Crystal, Symmetry, Case, Theory, Surface energy γ [J m-2]
MgS2, Pbca, (011) surface, ML-DFT-r2SCAN, 0.49
K2In2B2As4O16(OH)2(120) slab, P-1, -, ML-DFT-r2SCAN, 0.55
K2Ge(IO3)6(01-12) slab, R-3, -, ML-DFT-r2SCAN, 0.36
HfCuAs(101) slab, Pmmm, -, ML-DFT-r2SCAN, 1.16
ZrMg8, R-3, (10-10) surface, ML-DFT-r2SCAN, 0.85
La2ScMg3(001) slab, P4/mmm, -, ML-DFT-r2SCAN, 0.85
BaCu3N5(131) slab, Cmcm, -, ML-DFT-r2SCAN, 0.52
AgIn5Se8, P-42m, (111) surface, ML-DFT-r2SCAN, 0.43